Surrogate-model predictions

zinc monoxide, As–Cd defect pair (As(O)–Cd(Zn)) by ML-HSE06 hybrid DFT -> binding energy (positive if they attract) (between neutral defects) 0.22 eV
zinc-blende GaAs (space group F-43m), Cl on As's site next to Mg on Ga's site by surrogate HSE06 hybrid DFT -> binding energy (positive if they attract) (Fermi level at mid-gap) 1.21 eV
zinc-blende SiGe, Al–O defect pair (Al(Si)–O(Si)), alloy in an ordered configuration by estimated HSE06 hybrid DFT (remark: shallow levels aren't counted) -> transition level above valence band (0/-1) 0.62 eV
zinc telluride, diffusion of Zn-site Nb via Zn vacancies, 1+ charge state by surrogate r2SCAN meta-GGA -> migration barrier 1.61 eV